Machine-learning estimates (not first-principles results):

ML-r²SCAN predicts that Cs2O13S2U2 (P-1) has a Poisson ratio (ν) of 0.291.
ML-r²SCAN gives Ca3N (Imma) a vibrational Helmholtz free energy at 600 K of -127 meV/atom.
ML-r²SCAN predicts that BIn2Se (R-3m) has a modulus of hydrostatic compression of 51 GPa.
ML-r²SCAN predicts that GaHfV (P4/nmm) has a DOS at the Fermi level of 0.609 per eV per atom.
ML-r²SCAN+rVV10 shifted to the HSE06 gap predicts that C8H11BO4 (P-1) has a birefringence Δn at long wavelengths of 0.35.
ML-r²SCAN+U+rVV10 shifted to the HSE06 gap predicts that F10FeNa2Ni3 (I-4) has an Abbe number of 64.
ML-r²SCAN+U gives BaCaO9Ru2V (P2_1/c) a net magnetization of 0.000 T.
ML-r²SCAN predicts that BeCrFeTe4 (P4_122) has an elastic tensor component C11 of 83 GPa.